Q: What does ML-r²SCAN give for ReMnC (P-62m, No. 189)?
A: The volume-specific absorption cross-section σ_abs/V of a small sphere in H₂O (400–700 nm) is 9.8 μm²/μm³.

Q: What does ML-r²SCAN give for Bi2In4Se9 (Pnma, No. 62)?
A: The effective hole mass along the crystallographic c axis is 2.69 m₀.